Compound & Theory & Remark & Threshold voltage shift [V] \\
\hline
a-SiO2/(In,Sm)Ox/a-HfO2 (In:Sm = 50:50 in the interlayer) & ML-r²SCAN & a learned potential made the glass; this method failed a lab check; the HfO2 is largely crystalline & -0.321 \\
a-SiO2/(Sn,Li)Ox/a-HfO2 (Sn:Li = 75:25 in the interlayer) & ML-r²SCAN & a learned potential made the glass; this method failed a lab check; the HfO2 is largely crystalline & -0.269 \\
a-SiO2/(Na,Ta)Ox/a-HfO2 (Na:Ta = 75:25 in the interlayer) & ML-r²SCAN & a learned potential made the glass; this method failed a lab check; the HfO2 is largely crystalline & -1.332 \\
amorphous SiO2/HfO2 with an oxide layer of 75% Tb and 25% Te & ML-r²SCAN & a learned potential made the glass; this method failed a lab check; the HfO2 is largely crystalline & -0.435 \\
a-SiO2/(Na,Ra)Ox/a-HfO2 (Na:Ra = 50:50 in the interlayer) & ML-r²SCAN & a learned potential made the glass; this method failed a lab check; the HfO2 is largely crystalline & -1.490 \\
a-SiO2/(B,Ge)Ox/a-HfO2 (B:Ge = 50:50 in the interlayer) & ML-r²SCAN & a learned potential made the glass; this method failed a lab check; the HfO2 is largely crystalline & -0.146 \\
amorphous SiO2/HfO2 with a dipole layer of Sc oxide (10.9×10¹⁴ cations/cm²) & ML-r²SCAN & a learned potential made the glass; this method failed a lab check; the HfO2 is largely crystalline & -0.118 \\
a-SiO2/(Gd,Nb)Ox/a-HfO2 (Gd:Nb = 75:25 in the interlayer) & ML-r²SCAN & a learned potential made the glass; this method failed a lab check; the HfO2 is largely crystalline & -0.305 \\
amorphous SiO2/HfO2 with an oxide layer of 50% Sc and 50% W & ML-r²SCAN & a learned potential made the glass; this method failed a lab check; the HfO2 is largely crystalline & -0.140 \\
a-SiO2/(Y,P)Ox/a-HfO2 (Y:P = 75:25 in the interlayer) & ML-r²SCAN & a learned potential made the glass; this method failed a lab check; the HfO2 is largely crystalline & -0.345 \\
a-SiO2/(Ge,Na)Ox/a-HfO2 (Ge:Na = 50:50 in the interlayer) & ML-r²SCAN & a learned potential made the glass; this method failed a lab check; the HfO2 is largely crystalline & -0.867 \\
amorphous SiO2/HfO2 with an oxide layer of 50% W and 50% Zr & ML-r²SCAN & a learned potential made the glass; this method failed a lab check; the HfO2 is largely crystalline & -0.150 \\
amorphous SiO2/HfO2 with an oxide layer of 50% Tc and 50% La & ML-r²SCAN & a learned potential made the glass; this method failed a lab check; the HfO2 is largely crystalline & -0.450 \\
a-SiO2/(Ge,Ga)Ox/a-HfO2 (Ge:Ga = 75:25 in the interlayer) & ML-r²SCAN & a learned potential made the glass; this method failed a lab check; the HfO2 is largely crystalline & -0.006 \\
a-SiO2/(Gd,Pr)Ox/a-HfO2 (Gd:Pr = 75:25 in the interlayer) & ML-r²SCAN & a learned potential made the glass; this method failed a lab check; the HfO2 is largely crystalline & -0.496 \\
a-SiO2/(Ca,Nd)Ox/a-HfO2 (Ca:Nd = 50:50 in the interlayer) & ML-r²SCAN & a learned potential made the glass; this method failed a lab check; the HfO2 is largely crystalline & -0.762 \\
a-SiO2/(Lu,B)Ox/a-HfO2 (Lu:B = 75:25 in the interlayer) & ML-r²SCAN & a learned potential made the glass; this method failed a lab check; the HfO2 is largely crystalline & -0.204 \\
amorphous SiO2/HfO2 with an oxide layer of 75% Y and 25% Tc & ML-r²SCAN & a learned potential made the glass; this method failed a lab check; the HfO2 is largely crystalline & -0.362 \\
amorphous SiO2/HfO2 with an oxide layer of 75% Pm and 25% Ti & ML-r²SCAN & a learned potential made the glass; this method failed a lab check; the HfO2 is largely crystalline & -0.407 \\
stack with Nd oxide between amorphous SiO2 and amorphous HfO2 & ML-r²SCAN & a learned potential made the glass; this method failed a lab check; the HfO2 is largely crystalline & -0.574 \\
a-SiO2/(Ba,Ca)Ox/a-HfO2 (Ba:Ca = 50:50 in the interlayer) & ML-r²SCAN & a learned potential made the glass; this method failed a lab check; the HfO2 is largely crystalline & -1.181 \\
a-SiO2/(Sn,Ta)Ox/a-HfO2 (Sn:Ta = 75:25 in the interlayer) & ML-r²SCAN & a learned potential made the glass; this method failed a lab check; the HfO2 is largely crystalline & -0.092 \\
amorphous SiO2/HfO2 with an oxide layer of 50% B and 50% Sr & ML-r²SCAN & a learned potential made the glass; this method failed a lab check; the HfO2 is largely crystalline & -0.783 \\
a-SiO2/(Ca,Eu)Ox/a-HfO2 (Ca:Eu = 75:25 in the interlayer) & ML-r²SCAN & a learned potential made the glass; this method failed a lab check; the HfO2 is largely crystalline & -0.768 \\
amorphous SiO2/HfO2 with an oxide layer of 50% La and 50% Ti & ML-r²SCAN & a learned potential made the glass; this method failed a lab check; the HfO2 is largely crystalline & -0.355 \\
a-SiO2/(Sr,Pb)Ox/a-HfO2 (Sr:Pb = 75:25 in the interlayer) & ML-r²SCAN & a learned potential made the glass; this method failed a lab check; the HfO2 is largely crystalline & -1.155 \\
amorphous SiO2/HfO2 with an oxide layer of 75% V and 25% Zr & ML-r²SCAN & a learned potential made the glass; this method failed a lab check; the HfO2 is largely crystalline & -0.192 \\
a-SiO2/(P,Sc)Ox/a-HfO2 (P:Sc = 75:25 in the interlayer) & ML-r²SCAN & a learned potential made the glass; this method failed a lab check; the HfO2 is largely crystalline & -0.395 \\
a-SiO2/(Ti,La)Ox/a-HfO2 (Ti:La = 75:25 in the interlayer) & ML-r²SCAN & a learned potential made the glass; this method failed a lab check; the HfO2 is largely crystalline & -0.219 \\
a-SiO2/(Mg,C)Ox/a-HfO2 (Mg:C = 75:25 in the interlayer) & ML-r²SCAN & a learned potential made the glass; this method failed a lab check; the HfO2 is largely crystalline & -0.355 \\
a-SiO2/(Zr,Sn)Ox/a-HfO2 (Zr:Sn = 75:25 in the interlayer) & ML-r²SCAN & a learned potential made the glass; this method failed a lab check; the HfO2 is largely crystalline & -0.140 \\
amorphous SiO2–HfO2 dielectric stack whose Mg–Tm–O interlayer contains 3.6×10¹⁴ cations per square centimetre (50% Mg and 50% Tm) & ML-r²SCAN & a learned potential made the glass; this method failed a lab check; the HfO2 is largely crystalline & -0.286 \\